Machine-learning estimates, not calculations

compound	method	remark	result
Pt3Ge(101)/WN(10-10) junction	ML-estimated r2SCAN+rVV10	-	work of separation per unit area 1.5 J m⁻²
Cr3C(010)/RuB2(100) junction	ML-estimated r2SCAN+rVV10	-	work of separation per unit area 6.2 J m⁻²
PdHg(111)/MgB2(10-11) junction	ML-estimated r2SCAN+rVV10	-	work of separation per unit area 2.3 J m⁻²
Ti(0001) on SnO2(100) (rutile structure)	ML-estimated r2SCAN+rVV10	this method failed a lab check: a work of adhesion's change between two substrates	interface separation energy 6.4 J m⁻²
K2PdCl6(110)/AgInO2(01-12) junction	ML-estimated r2SCAN+rVV10	-	work of separation per unit area 0.4 J m⁻²
Hf3Al3C5(0001)/Pd2Si(0001) junction	ML-estimated r2SCAN+rVV10	-	work of separation per unit area 3.4 J m⁻²
Fm-3m Ag(100) on Fd-3m ZrMo2(100)	ML-estimated r2SCAN+rVV10	-	work of separation per unit area 2.8 J m⁻²
P4/nmm LaOCl(001) on R-3m TlBiS2(0001)	ML-estimated r2SCAN+rVV10	-	work of separation per unit area 0.2 J m⁻²